## a-Se0.8S0.11As0.09
ML-r2SCAN+rVV10 results
remark: a learned potential made the glass
formation energy per atom (E_form): 0.07 eV/atom

## a-Ti0.38Zr0.31Al0.31O1.85
ML-r2SCAN+rVV10 results
remark: a learned potential made the glass
formation energy per atom (E_form): -3.40 eV/atom

## a-N0.76Zr0.12B0.12
ML-r²SCAN results
remark: a learned potential made the glass
formation energy per atom (E_form): -0.88 eV/atom

## amorphous Sb48P22Se19S11
ML-r2SCAN+rVV10 results
remark: a learned potential made the glass
formation energy per atom (E_form): 0.01 eV/atom